Estimates, from a fitted model

For each compound: ML-estimated elastic constant C33 [GPa]; ML-estimated mean atomic volume [Å³ per atom]
ClTi3: 166, 17.01
Cu$_{2}$O$_{4}$Pb (I4/mmm, #139): 197, 11.59
Mg$_{0.035}$Ti$_{0.035}$Al$_{0.837}$Ga$_{0.093}$N: 331, 10.72
SiHg2O4: 131, 13.71
ErB2Rh2C: 322, 11.98
GaAsS4: 43.0, 23.6
B$_{2}$GeMo$_{5}$: 397, 12.71
B$_{2}$Co$_{2}$SY: 279, 12.11